A fitted model's guesses (not calculations)

Calculations on LuRu on amorphous ZrO2 with 2 O/nm² between them with ML-r2SCAN (remark: a learned potential made the glass; this method failed a lab check) yield an effective work function of 3.60 eV. With ML-r2SCAN, we obtain for Cd/Al$_2$O$_3$, with 7 O/nm² at the interface (remark: a learned potential made the glass; this method failed a lab check) an effective work function of 5.14 eV. With ML-r2SCAN, we obtain for crystalline NbTiC$_2$/ZrO$_2$ (remark: a learned potential made the glass; this method failed a lab check) an effective work function of 4.07 eV. Calculations on Pt$_3$Y/SiO$_2$ with ML-r2SCAN (remark: a learned potential made the glass; this method failed a lab check) yield an effective work function of 4.22 eV. Calculations on PtRu/ZrO$_2$ with ML-r2SCAN (remark: a learned potential made the glass; this method failed a lab check) yield an effective work function of 4.81 eV. Calculations on crystalline NbW/HfSiO$_4$ with ML-r2SCAN (remark: a learned potential made the glass; this method failed a lab check) yield an effective work function of 4.19 eV. Calculations on largely disordered IrMg/ZrO$_2$ with ML-r2SCAN (remark: a learned potential made the glass; this method failed a lab check) yield an effective work function of 3.91 eV. With ML-r2SCAN, we obtain for CdRh/ZrO$_2$ (remark: a learned potential made the glass; this method failed a lab check) an effective work function of 4.04 eV. Calculations on crystalline W3PtN4 on amorphous ZrO2 with 2 O/nm² between them with ML-r2SCAN (remark: a learned potential made the glass; this method failed a lab check) yield an effective work function of 4.43 eV. Calculations on ScPd/ZrO$_2$ with ML-r2SCAN (remark: a learned potential made the glass; this method failed a lab check) yield an effective work function of 3.64 eV. Calculations on crystalline NbTaC2 on amorphous HfO2 with 2 O/nm² between them with ML-r2SCAN (remark: a learned potential made the glass; this method failed a lab check) yield an effective work function of 4.81 eV. Calculations on crystalline NbRh/Al$_2$O$_3$ with ML-r2SCAN (remark: a learned potential made the glass; this method failed a lab check) yield an effective work function of 4.29 eV.